Calculated results with some random noise added

monoclinic hafnium oxide, nearest-neighbor S_O–Ca_Hf pair by approximate hybrid DFT (HSE06) → (0/−2) thermodynamic transition level below the conduction band edge 2.4 eV
4H-silicon carbide (P63mc, no. 186), nearest-neighbor S_C–P_C pair by approximate hybrid DFT (HSE06) → binding energy for (P_C–S_C)^{+2} from P_C^{+1} + S_C^{+1} (positive means attraction) -0.25 eV